Surrogate-model predictions

[ML-predicted r2SCAN+rVV10] F-43m LiAlGe(110) on Pnma CaZrO3(001): W_sep = 1.75 J/m^2